Rough figures, taken from calculations and perturbed at random.

The entry for the $\mathrm{Zr_{La}}$–$\mathrm{Ge_{La}}$ complex in hexagonal La$_2$O$_3$ (P$\bar{3}$m1) (remark: Ge_La–Zr_La(0) has rearranged away from the named sites; the host may rearrange around Ge_La–Zr_La(0)) records the approximate DFT-HSE06 transition level below conduction band (0/-2) as 0.98 eV.
This section concerns Bi2Te2S on ZrS3 (remark: this method failed a lab check: barrier for holes), whose hole barrier from the lower sheet into the upper in approximate r2SCAN+rVV10 with HSE06 band edges is -1.20 eV.
[approximate r2SCAN+rVV10 with HSE06 band edges] The valence offset (film less substrate) for the orthorhombic GeSe(001)/cubic SiGe(110) heterojunction is -0.7 eV.
Approximate DFT-r2SCAN puts the unrelaxed work of separation for the crystalline Be/HfSiO$_4$ interface, interfacial oxygen 4.5 nm⁻² (remark: a learned potential made the glass) at about 2.09 J/m².
Estimated segregation energy at the deepest site for Rh in Al at 900 K (approximate DFT-r2SCAN): -0.81 eV.
Modelling Si in place of Al or In at the interface of In0.5Al0.5As on InP(001) (1.43×10¹⁴ per cm²) with approximate DFT-r2SCAN, one finds that the partition energy (inside In0.5Al0.5As less inside InP) is 0.2 eV.
At the approximate DFT-r2SCAN level, the segregation energy at the deepest site for the B impurity in Ru at T = 750 K is -2.11 eV.
Approximate DFT-HSE06 puts the transition level above valence band (+2/+1) for the $\mathrm{O_{i}}$–$\mathrm{O_{i}}$ complex in C-type Y$_2$O$_3$ at about 0.30 eV.
The segregation energy (from the interior of In0.5Al0.5As) for Fe substituting for Al, Ga or In at the In$_{0.5}$Al$_{0.5}$As/In$_{0.5}$Ga$_{0.5}$As(001) interface (areal density 1.44 × 10¹⁴ cm⁻²), according to approximate DFT-HSE06, is about -0.07 eV.
[approximate DFT-r2SCAN] The segregation energy at the deepest site for the Ag impurity in Rh at T = 800 K is -1.0 eV.
Applied to the Mo$_{0.5}$W$_{0.5}$S$_2$/PtTe$_2$ vdW heterojunction, approximate r2SCAN+rVV10 with HSE06 band edges gives the electron barrier from the lower sheet into the upper as about -0.2 eV.
For the migration barrier (along [0 0 1]) for Pt hopping between interstitial positions in ZrSiO$_4$ (I4$_1$/amd, zircon-type, neutral), the approximate DFT-r2SCAN value is 0.8 eV.
Method: approximate DFT-r2SCAN; property: lowest energy found relative to the nearest pair (charge -2, 4.9 Å apart); structure: C on P's site next to Mg on In's site in zinc-blende InP (F-43m); value: about -0.23 eV.
The table lists the approximate r2SCAN (Ansatz, on VASP's structure, spin orbit: False) segregation energy from the bulk for Sb_Si at the a-Ni$_{0.50}$Si$_{0.50}$/Si contact (plane 1, site 1, 4 Si neighbours, sample 3) as about -1.4 eV.
Our approximate DFT-HSE06 estimate of the segregation energy (from the interior of Si) for nitrogen occupying the silicon site at the interface of GaP grown on (001)-oriented silicon (areal density 1.69 × 10¹⁴ cm⁻²) (remark: another sort of site lies lower) is about -0.5 eV.
As for the AlN/GaN(0001) heterojunction with an interfacial P_N defect (areal density 0.71 × 10¹⁴ cm⁻²), the segregation energy (from the interior of GaN) with approximate DFT-r2SCAN comes out at about -0.03 eV.
For As_Si at the a-Co$_{0.50}$Si$_{0.50}$/Si contact (plane 4, site 1, 4 Si neighbours, sample 1), we find the approximate r2SCAN (VASP, unrelaxed, k points: 4) shift of the electron barrier to be -0.53 eV.
Note that the approximate DFT-r2SCAN segregation energy (from the interior of Si) for the Ge/Si(111) heterojunction with Sb on an interfacial Ge or Si site (areal density 1.95 × 10¹⁴ cm⁻²) is about 0.02 eV.
